Surrogate-model predictions

## β-Si3N4, extra, interstitial C atom beside Hf replacing a Si atom
ML-predicted HSE06 results
remark: shallow levels aren't counted
E(-1/-2) − E_VBM: 3.65 eV

## HfZrO4 (Pc), first-neighbour pair formed by Y substituting for Hf and P substituting for O, an ordered alloy
estimated HSE06 results
binding energy (positive if they attract) (Fermi level at the host's own trapped hole's level): 1 eV

## monoclinic ZrO2 (P21/c), substitutional C on the O site and substitutional Sn on the Zr site side by side
ML-estimated HSE06 results
binding energy (attraction positive) for C_O(+6) + Sn_Zr(0) → C_O–Sn_Zr(+6): 0.07 eV

## hexagonal GaN, Re substituting for Ga next to a vacant Ga site
ML-HSE06 results
remark: shallow levels aren't counted
E_C − ε(0/-1): 1.26 eV

## α-quartz SiO2 (P3221), Ge on the Si site paired with P replacing a Si atom
ML-estimated HSE06 results
remark: shallow levels aren't counted
thermodynamic +1/-1 level above the valence band: 5.52 eV

## BN, mobile interstitial Cr carrying total charge +2, zinc-blende
ML-HSE06 results
kinetic barrier to long-range diffusion: 2.45 eV

## CdTe (F-43m), vacancy-mediated B diffusion, zinc-blende, on Cd's site, paired with a vacancy of Cd, charge -3
ML-predicted r2SCAN results
diffusion barrier: 1.77 eV

## m-HfO2, Y occupying one Hf site and the P-on-O substitution side by side
estimated HSE06 results
stabilization energy of the pair in P_O(+7) + Y_Hf(-1) → P_O–Y_Hf(+6): 1.8 eV

## β-Ga2O3 (C2/m), vanadium at an interstitial site complexed with a substitutional W impurity at the Ga site
surrogate HSE06 results
Eb for Fermi level at the conduction band minimum (energy cost of separating the pair): 0.79 eV

## Cu2O (Pn-3m), H_i defect directly beside a single Mn atom replacing Cu
surrogate HSE06 results
binding energy with pair and constituents neutral: 0.88 eV

## NiSi2 (Fm-3m), W migration by the vacancy mechanism, fluorite-type, on Si's site, paired with a vacancy of Si
ML-estimated r2SCAN results
long-range migration barrier: 1.92 eV

## rutile SnO2 (P42/mnm), Ga atom occupying an O site next to a Na atom occupying a Sn site
ML-estimated HSE06 results
neutral-state association energy: 6.92 eV